Properties predicted by machine learning for known or invented materials

ML-DFT-r2SCAN run on barium iridium scandium oxide Ba2Ir3ScO12 (C2) finished: hole effective mass = 6.1 m_0
ML-r²SCAN+rVV10 run on Np2In5TeBr9F4 (C2/m) finished: hole effective mass = 1.96 m_0
ML-r²SCAN+rVV10 run on potassium scandium hafnium selenide K2Sc2HfSe6 (C2/m) finished: hole effective mass = 0.53 m_0
ML-DFT-r2SCAN run on CsNi(CN)2F (I4/mmm) finished: hole effective mass = 1.64 m_0
ML-DFT-r2SCAN run on K2Ge3HO3N3·2H2O (Imm2) finished: hole effective mass = 6.2 m_0
ML-r²SCAN+rVV10 run on cesium lithium gadolinium iodide Cs2LiGdI6 (Fm-3m) finished: hole effective mass = 1.08 m_0
ML-DFT-r2SCAN run on Ac4SbSi2O8F (P21/m) finished: hole effective mass = 1.11 m_0
ML-HSE06 with spin–orbit coupling run on AgGa2AsSe2 (I-4m2) finished: hole effective mass = 0.59 m_0
ML-r²SCAN+U run on Rb2MgMnF6 (Fm-3m) finished: hole effective mass = 13.8 m_0
ML-DFT-r2SCAN run on RuSiP3O11 (R-3c) finished: hole effective mass = 11.7 m_0
ML-r²SCAN+rVV10 run on SrSn2Br6·5H2O (C2/c) finished: hole effective mass = 4.6 m_0
ML-r²SCAN+rVV10 run on C15H18N2O (P-1) finished: hole effective mass = 9.2 m_0
ML-r²SCAN+rVV10, averaged at 300 K run on NbHgPtSeClO6 (P-1) finished: ⟨mh*⟩ = 2.17 m_0
ML-r²SCAN+rVV10 run on ZnSc2S4 (Pnma) finished: hole effective mass = 0.76 m_0
ML-r²SCAN+rVV10 run on Ni3Bi3I2O6F17 (P2) finished: hole effective mass = 13.7 m_0
ML-r²SCAN+rVV10 run on lead nickel sulfide Pb15NiS48 (P1) finished: hole effective mass = 2.38 m_0
ML-DFT-r2SCAN run on SrZn3P4O14 (P-6) finished: hole effective mass = 5.2 m_0
ML-r²SCAN+rVV10 run on AsCl4 (C2/m) finished: hole effective mass = 4.3 m_0
ML-DFT-r2SCAN run on barium manganese hydride BaMnH9 (P63/mmc) finished: hole effective mass = 2.01 m_0
ML-r²SCAN+U run on Ni3Ag2P3HO12 (Ima2) finished: hole effective mass = 7.9 m_0
ML-DFT-r2SCAN run on molybdenum bismuth oxide MoBi2O6 (P-1) finished: hole effective mass = 2.69 m_0
ML-r²SCAN+rVV10 run on Cs3Ge4As3P2 (Ibam) finished: hole effective mass = 1.38 m_0
ML-HSE06 with spin-orbit coupling where it matters, averaged at 300 K, over all directions run on YSbTeO2 (R3m) finished: HSE06 mean hole effective mass mh* = 0.43 m_0
ML-DFT-r2SCAN run on gamma-Er2Si2O7 finished: hole effective mass = 3.4 m_0